Machine-learning estimates, not calculations

At the estimated HSE06 level, calcium at a silicon site next to a N_O substitution in sinoite (Si2N2O) (remark: shallow levels aren't counted) shows a transition level for 0/-1 relative to the VBM of 2.03 eV.

At the estimated HSE06 level, the La_In-H_i pair in zinc-blende InP in F-43m (remark: shallow levels aren't counted) shows a transition level above valence band (+1/-1) of 1.34 eV.